Calculated results with some random noise added

wurtzite AlN, nearest-neighbour configuration of substitutional Si on the Al site and a single Sc atom replacing Al | approximate HSE06 | Fermi-level-dependent binding energy at the conduction band's bottom: 0.47 eV
rock-salt MgO, first-neighbour pair formed by one Al atom in place of a host Mg atom and an empty O lattice site | approximate HSE06 (remark: at or just beyond a band edge in HSE06) | +1/0 ionization level above the VBM: 6.75 eV
germanium, Bi_Ge-H_i pair | approximate HSE06 | binding energy with the Fermi level at the valence band's top: 0.17 eV
hexagonal La2O3, -3 state of Fe on the La site paired with a La vacancy, unpaired electrons: 5 | approximate HSE06 | diffusion barrier (within the (0 0 1) plane): 1.81 eV
cubic BN, C substituting for B next to Mg substituting for B | approximate HSE06 | E_B (neutral): 5.4 eV
o-HfO2 (Pca21), one La atom in place of a host Hf atom in the first coordination shell of La on the Hf sublattice | approximate HSE06 (remark: the host may rearrange around La_Hf–La_Hf(+2); the host may rearrange around La_Hf(+1)) | fixed-charge binding energy for La_Hf(+1) + La_Hf(+1) → La_Hf–La_Hf(+2): 0.62 eV
α-Al2O3 (R-3c), C substituting for O paired with La on the Al site | approximate HSE06 (remark: the host may rearrange around C_O–La_Al(+2)) | ε(+2/0) referenced to the valence band edge: 3.91 eV
low quartz (SiO2), vacancy of Si next to interstitial Li | approximate HSE06 (remark: v_Si(-3) may not be converged) | binding energy of the complex formed via v_Si(-3) + Li_i(+1) → v_Si–Li_i(-2): 5.16 eV
orthorhombic Si2N2O, Cr in interstitial configuration carrying total charge +2, unpaired electrons: 4 | approximate r2SCAN | migration barrier (along [0 0 1]): 0.3 eV
wurtzite GaN, Al on Ga's site next to Mn on Ga's site | approximate HSE06 | ε(+1/0) referenced to the valence band edge: 0.83 eV
wurtzite ZnO, single Li atom replacing Zn as a nearest neighbour of the O monovacancy | approximate HSE06 (remark: a level of Li_Zn(0) may be missing; Li_Zn probably holds its hole too weakly here) | binding energy of the neutral pair: 2.35 eV
bulk 2H-MoS2, H_i interstitial beside a molybdenum vacancy | approximate HSE06 | binding energy (positive if they attract) (Fermi level at the valence band's top): 1.17 eV